Surrogate-model predictions

| Compound | Theory | Remark | Work of separation [J/m²] |
|---|---|---|---|
| Bi2Te2S(0001) [R-3m] covered by IrGe4(0001) [P3121] | ML-predicted r²SCAN+rVV10 | this method failed a lab check: work of separation | 0.52 |
| P63/mmc Ti(10-10) on Fm-3m VN(100) | ML-predicted r²SCAN+rVV10 | - | 4.57 |
| P-3m1 Nd2O2Se(0001) on Pm-3m KMgF3(100) | ML-predicted r²SCAN+rVV10 | - | 0.77 |
| LaRh(010) [Cmcm] covered by V(100) [Im-3m] | ML-predicted r²SCAN+rVV10 | - | 2.47 |
| PdAs2(110) [Pa-3] covered by MnGa(001) [P4/mmm] | ML-predicted r²SCAN+rVV10 | - | 2.83 |
| Immm LiC(101) on P21/c NdCuS2(001) | ML-predicted r²SCAN+rVV10 | - | 0.49 |
| Rh(100) [Fm-3m] covered by LiGa(100) [Fd-3m] | ML-predicted r²SCAN+rVV10 | - | 3.76 |
| NiAl(110) on TiO2(110) (rutile structure) | ML-predicted r²SCAN+rVV10 | this method failed a lab check: a work of adhesion's change between two substrates | 1.32 |
| RbIO3(11-20) [R3m] covered by CaBr2(010) [Pnnm] | ML-predicted r²SCAN+rVV10 | - | 0.68 |
| PbI2(0001) [P63mc] [4H polytype] covered by Gd3BiO3(20-1) [C2/m] | ML-predicted r²SCAN+rVV10 | - | 0.81 |
| NdNbO4(010) [C2/c] covered by AlNbO4(20-1) [C2/m] | ML-predicted r²SCAN+rVV10 | - | 0.94 |
| Tl(0001) in contact with TiO2-terminated cubic perovskite-type BaTiO3(001) | ML-predicted r²SCAN+rVV10 | this method failed a lab check: a work of adhesion's change between two substrates | 0.72 |
| LiGa(100) [Fd-3m] covered by Sn(100) [I41/amd] | ML-predicted r²SCAN+rVV10 | - | 1.14 |
| CoAl(110) in contact with X2 oxyorthosilicate-type Y2SiO5(−111) | ML-predicted r²SCAN+rVV10 | this method failed a lab check: a work of adhesion's change between two substrates | 1.12 |
| CaO(100) [Fm-3m] covered by AuSn4(010) [Ccce] | ML-predicted r²SCAN+rVV10 | this method failed a lab check: work of separation | 0.66 |
| P4/mmm CuAu(001) on P63/mmc CuScO2(10-10) | ML-predicted r²SCAN+rVV10 | this method failed a lab check: work of separation | 1.53 |